| Formula | Symmetry | Case | Functional | Remark | Result |
|---|---|---|---|---|---|
| Cr2Ni2Se5 | P4_2/mmc | Ni_Se + Se_Ni antisite pair, charge: 0 | ML-r2SCAN | - | formation energy of a close antisite pair 3.26 eV |
| CeMoC2 | P4/nmm | - | ML-r²SCAN, quasi-harmonic to first order | - | mean linear thermal expansion coefficient at 300 K from r2SCAN 6.5 ppm/°C |
| HgInAlS4 | I-4 | - | ML-r²SCAN+rVV10 | without LO-TO splitting | maximum zone-center phonon frequency (no LO-TO splitting) 438 cm⁻¹ |
| (11-20)-oriented Co6Ir48B surface | P3m1 | - | ML-r2SCAN | - | work function 5.14 eV |
| Pb(111)–FeSi-structured CoSi(110) interface | - | - | ML-r²SCAN+rVV10 | this method failed a lab check | separation work 1.32 J/m^2 |
| NaNbO3/SrTiO3 interface, strained to BaHf0.25Ti0.75O3 (001) | - | - | an ML model of a dielectric-dependent hybrid+SOC | this method failed a lab check | CBO (second layer relative to the first layer) 0.40 eV |
| YRhGe3 | I4mm | - | ML-r2SCAN | - | bulk modulus 110 GPa |
| amorphous Y–Al–Hf–O (15.7 at.% Y, 13.8 at.% Al, 8.8 at.% Hf and 61.8 at.% O) | - | - | ML-r²SCAN+rVV10 | a learned potential made the glass | E_form -3.62 eV/atom |
| (101)-oriented MgNi2Ga surface | I4/mmm | - | ML-PBEsol | - | work function 3.65 eV |
| Cd12H24BrN6Cl2F27 | P21/m | - | ML-HSE06 | - | estimated electronic band gap 4.39 eV |
| Al2GeTe4 | C2/m | - | ML-r2SCAN | - | me* 0.28 m_e |
| CaLiSb | P6_3/mmc | Li-on-Ca antisite defect | ML-r²SCAN with HSE06 band edges | further charges may be stable | (0/-1) thermodynamic transition level above the valence band edge 0.00 eV |